A fitted model's guesses for possibly hypothetical materials (not first-principles results).

We ran ML-r2SCAN+rVV10 on single-layer WSe2 in contact with VN (100) and found that its ideal work of separation (unrelaxed) is 0.5 J m-2.
We ran ML-r2SCAN+rVV10 on monolayer SnO on ZrSiSe and found that its ideal work of separation (unrelaxed) is 0.3 J m-2.
We ran ML-r2SCAN+rVV10 on single-layer PdSe2 in contact with Mg (10-10) and found that its ideal work of separation (unrelaxed) is 2.6 J m-2.
We ran ML-r2SCAN+rVV10 on monolayer WS2 on Ag(100) and found that its ideal work of separation (unrelaxed) is 0.7 J m-2.
When single-layer Bi2Se3 in contact with Ru (10-11) is calculated with ML-r2SCAN+rVV10, the ideal work of separation (unrelaxed) is 4.1 J m-2.
When monolayer PbI2 on In(001) is calculated with ML-r2SCAN+rVV10, the ideal work of separation (unrelaxed) is 0.2 J m-2.
When single-layer MoSe2 in contact with TaSe2 is calculated with ML-r2SCAN+rVV10, the ideal work of separation (unrelaxed) is 0.3 J m-2.
We ran ML-r2SCAN+rVV10 on single-layer ZrNCl in contact with NbC (100) and found that its ideal work of separation (unrelaxed) is 0.6 J m-2.
When monolayer HfSe2 on Ti(10-10) is calculated with ML-r2SCAN+rVV10, the ideal work of separation (unrelaxed) is 2.5 J m-2.
When single-layer BiOBr in contact with Cr (110) is calculated with ML-r2SCAN+rVV10, the ideal work of separation (unrelaxed) is 0.9 J m-2.
When single-layer PtTe2 in contact with HfN (100) is calculated with ML-r2SCAN+rVV10, the ideal work of separation (unrelaxed) is 1.6 J m-2.
When single-layer WSSe (S side down) in contact with Y (0001) is calculated with ML-r2SCAN+rVV10, the ideal work of separation (unrelaxed) is 2.2 J m-2.
When single-layer SnSe2 in contact with Zr (0001) is calculated with ML-r2SCAN+rVV10, the ideal work of separation (unrelaxed) is 7.1 J m-2.
We ran ML-r2SCAN+rVV10 on monolayer HfSe2 on Au(110) and found that its ideal work of separation (unrelaxed) is 0.7 J m-2.
We ran ML-r2SCAN+rVV10 on monolayer antimonene on HfSiS and found that its ideal work of separation (unrelaxed) is 0.3 J m-2.
When single-layer GeS in contact with graphite is calculated with ML-r2SCAN+rVV10, the ideal work of separation (unrelaxed) is 0.3 J m-2.